Rough figures, taken from calculations and perturbed at random

elemental silicon, interstitial H neighboring a substitutional Pt atom / approximate HSE06 hybrid DFT / binding energy of the complex (positive means attraction) for (Pt_{Si}–H_{i})^0 from Pt_{Si}^- + H_{i}^+: 2.07 eV
aluminium nitride, vacant Al site neighboring Mg incorporated on the Al sublattice / approximate HSE06 hybrid DFT (remark: Mg_Al–v_Al can rearrange into a lower defect; v_Al can rearrange into a lower defect) / binding energy of the complex (positive means attraction) for (Mg_{Al}–Va_{Al})^- from Mg_{Al}^- + Va_{Al}^0: 0.13 eV
polar orthorhombic hafnium dioxide [No. 29], Ta incorporated on the Hf sublattice neighboring Si incorporated on the Hf sublattice / approximate HSE06 hybrid DFT (remark: some electrons of Si_Hf–Ta_Hf(-4) may be the host's own; the host may rearrange around Si_Hf–Ta_Hf(-4)) / binding energy of the complex (positive means attraction) for (Si_{Hf}–Ta_{Hf})^4- from Si_{Hf}^2- + Ta_{Hf}^2-: -0.14 eV
diamond-cubic Ge [Fd-3m], Si on Ge's site next to a vacancy of Ge / approximate HSE06 hybrid DFT / binding energy of the complex (positive means attraction) for neutral pair from neutral constituents: -0.11 eV
monoclinic zirconium oxide [No. 14], La incorporated on the Zr sublattice neighboring Ga incorporated on the Zr sublattice / approximate HSE06 hybrid DFT / binding energy of the complex (positive means attraction) for n-type limit, EF = Ec: 0.07 eV
α-quartz silicon(IV) oxide [No. 154], P incorporated on the Si sublattice neighboring C incorporated on the Si sublattice / approximate HSE06 hybrid DFT (remark: the host may rearrange around C_Si–P_Si(-1)) / binding energy of the complex (positive means attraction) for (C_{Si}–P_{Si})^- from C_{Si}^0 + P_{Si}^-: 1.38 eV
wurtzite GaN [P63mc], C on N's site next to interstitial Li / approximate HSE06 hybrid DFT / binding energy of the complex (positive means attraction) for (C_{N}–Li_{i})^+ from C_{N}^0 + Li_{i}^+: 0.12 eV
sapphire (aluminium oxide), vacant Al site neighboring Ca incorporated on the Al sublattice / approximate HSE06 hybrid DFT (remark: Ca_Al–v_Al(-4) may not be converged; Ca_Al–v_Al can rearrange into a lower defect; v_Al can rearrange into a lower defect) / binding energy of the complex (positive means attraction) for (Ca_{Al}–Va_{Al})^4- from Ca_{Al}^- + Va_{Al}^3-: -0.77 eV
InGaZnO4 [P2/m], Al on Ga's site next to a vacancy of In, an ordered alloy / approximate HSE06 hybrid DFT (remark: the host may rearrange around Al_Ga–v_In(0); Al_Ga–v_In can rearrange into a lower defect; the host may rearrange around v_In(0)) / binding energy of the complex (positive means attraction) for (Al_{Ga}–Va_{In})^0 from Al_{Ga}^0 + Va_{In}^0: -0.04 eV
magnesium monoxide, vacant Mg site neighboring N incorporated on the O sublattice / approximate HSE06 hybrid DFT (remark: N_O–v_Mg can rearrange into a lower defect) / binding energy of the complex (positive means attraction) for n-type limit, EF = Ec: -1.78 eV